We used a machine-learned model to estimate what the named method would give for every value below; these are not calculations or measurements. Some random noise has been added.

Going by ML-predicted r2SCAN+rVV10, the relaxed interfacial work of separation for the Sn(100)-on-B-ended aluminium diboride-type ScB2(11-21) interface carrying 8.6e14 O atoms per square centimetre (remark: this method has passed no lab check, and failed one on pairs that react) should be 0.79 J/m2.
Q: What is the ML-predicted r2SCAN segregation energy for the Y2In/SiGe(001) interface with the Pt_i defect (remark: an idealized interface)? A: -3.1 eV.
With ML-predicted HSE06, the binding energy (neutral pair relative to its separate neutral parts, positive if bound) for substitutional N on the O site next to the Sc interstitial in litharge-type SnO is 0.8 eV.
Applied to the nearest-neighbour configuration of substitutional Ag on the Al site and a single As atom replacing O in LaAlO3 (R-3c) (remark: all defects neutral), ML-predicted HSE06 gives the defect-defect binding energy as 1.28 eV.
The ML-predicted r2SCAN prediction for the relaxed adhesion energy (work per area to split the interface, minimized over which surface keeps the impurity) of Bi(0001)/TaN(10-10) (tungsten carbide structure) with 6.9 atoms of H per square nanometre between film and substrate (remark: not checked against measurements) is 0.1 J/m².
Going by ML-predicted HSE06, the pairing energy (isolated neutral defects minus neutral pair, positive if bound) for a pair of adjacent defects in Si comprising Be occupying one Si site and a single Zn atom replacing Si should be 1.1 eV.
For one C atom in place of a host Si atom located at the Si(001)/CuS2 boundary (remark: an idealized interface), ML-predicted r2SCAN gives the bulk-to-interface transfer energy (dopant energy at the best interface site minus that in the semiconductor) as about -0.56 eV.
The ML-predicted r2SCAN data give the segregation energy (best interface site versus semiconductor bulk, negative values favour pile-up) for Sn on the Si sublattice at the junction of amorphous Zr0.6Tm0.4O1.54N0.17 and Si(001) (remark: an idealized interface; a learned potential made the glass) as -0.1 eV.
Based on ML-predicted HSE06, the pair binding strength (energy by which the neutral pair lies below its separate neutral constituents) for the 1NN complex of the Sb-on-O substitution with the C-on-O substitution in quartz-type GeO2 is estimated at 2.4 eV.
Within ML-predicted r2SCAN, the bulk-to-interface transfer energy (dopant energy at the best interface site minus that in the semiconductor) for Ga on the Si sublattice at the interface of SiGe(001) with an overlayer of amorphous Hf0.9Si0.1O1.45N0.36 (remark: an idealized interface; a learned potential made the glass) comes to about 0.14 eV.
The separation energy per unit area (after relaxation, impurity kept on the side that minimizes the energy) for Pd(001) on MoO2(100) (tugarinovite structure) with a sheet density of 4.3e14 P atoms per cm² trapped beneath the film (remark: this method has passed no lab check, and failed one on pairs that react), according to ML-predicted r2SCAN+rVV10, is about 1.15 J/m².
